Machine-learning estimates, not calculations

According to surrogate HSE06, the N-on-O substitution in the first coordination shell of N substituting for O in monoclinic HfO2 has an energy lowering upon pairing, N_O(0) + N_O(+2) → N_O–N_O(+2) of 3.17 eV.

According to ML-estimated HSE06, the first-neighbour pair formed by Br at a site normally held by N and substitutional Zr on the Al site in wurtzite AlN has a binding energy (attraction positive) for Br_N(+2) + Zr_Al(+1) → Br_N–Zr_Al(+3) of -1.09 eV.

At the ML-HSE06 level, the Na_B-P_B pair in cubic BAs in F-43m shows a fixed-charge binding energy for Na_B(-2) + P_B(+2) → Na_B–P_B(0) of 1.73 eV.

According to ML-HSE06, Ga replacing a Si atom next to a Co atom at an interstitial site in 4H-SiC has a neutral complex dissociation energy of 3.05 eV.

According to surrogate HSE06, a nearest-neighbor pair of Sc substituting for C and Sc on the C site in C in Fd-3m has a E_B (neutral) of 4.51 eV.

At the ML-estimated HSE06 level, C replacing a Sr atom paired with La replacing a Sr atom in tetragonal SrTiO3 in I4/mcm shows a reaction energy gain for C_Sr(-2) + La_Sr(+1) → C_Sr–La_Sr(-1) of 0.19 eV.

At the estimated HSE06 level, In replacing a Ga atom next to substitutional P on the O sublattice in monoclinic Ga2O3 shows an energy gain upon In_Ga(0) + P_O(+3) → In_Ga–P_O(+3) of -0.07 eV.

According to estimated HSE06, the Mg_Al substitutional defect with substitutional Cl on the O site as its nearest neighbour in θ-Al2O3 has a pair binding energy (Cl_O(+1) + Mg_Al(-1) → Cl_O–Mg_Al(0)) of 0.95 eV.

At the ML-HSE06 level, a nearest-neighbor pair of a Mn atom at an interstitial site and La replacing an In atom in bixbyite In2O3 shows a binding energy for La_In(0) + Mn_i(+4) → La_In–Mn_i(+4) of 0.1 eV.

At the surrogate HSE06 level, a nearest-neighbor pair of a Te atom occupying an O site and a Mo atom occupying a Zr site in monoclinic ZrO2 shows a pair binding energy (Mo_Zr(+2) + Te_O(+2) → Mo_Zr–Te_O(+4)) of -0.35 eV.

At the ML-estimated HSE06 level, a complex of In substituting for Si and a Cl interstitial in diamond cubic Si shows a binding energy (positive if they attract) (between neutral defects) of 1.66 eV.

According to ML-estimated HSE06, Re substituting for Hf paired with Re substituting for Hf in Hf0.5Zr0.5O2 in hafnia's polar orthorhombic form, with Hf and Zr in alternate (001) planes has a binding energy in the neutral charge state of 0.34 eV.